These calculated values have been blurred a little, so none is exact.

The predicted energy for N-site substitution in the second GaN atomic layer with respect to the main interfacial site for substitutional O on the N site at the Al0.25Ga0.75N/GaN(0001) interface (2.85×10¹⁴ cm⁻²), using approximate r²SCAN, is about 0.0 eV.
Q: What is the approximate HSE site energy w.r.t. the main interface site (substitutional, bulk-like Si) for Sb in place of Ge or Si at the interface of Si0.5Ge0.5 on Si(110) (1.19×10¹⁴ per cm²) (remark: the alloy is an ordered stand-in)? A: about -0.08 eV.
The approximate HSE substitutional impurity energy on the gallium site in the bulk region of GaAs, referenced to the principal interface site for Sn_Ga or Sn_In at the In0.25Ga0.75As/GaAs(001) interface (1.56×10¹⁴ cm⁻²) is about 0.05 eV.
The value we adopt for the approximate HSE energy of an interstitial in AlAs away from the interface, relative to the main interface site of F as an interstitial at the interface of AlAs on GaAs(001) (1.56×10¹⁴ per cm²) is about 0.10 eV.
The approximate r²SCAN number for the dopant energy when replacing arsenic in the seventh atomic layer on the GaAs side, referenced to the principal interface site of substitutional Te on the As site at the Al0.5Ga0.5As/GaAs(001) interface (1.56×10¹⁴ cm⁻²) is about -0.1 eV.
Our approximate HSE estimate of the site energy w.r.t. the main interface site (substitutional, bulk-like Ge) for Zn_Ge at the GaAs/Ge(110) heterointerface (1.46×10¹⁴ cm⁻²) is about 0.1 eV.
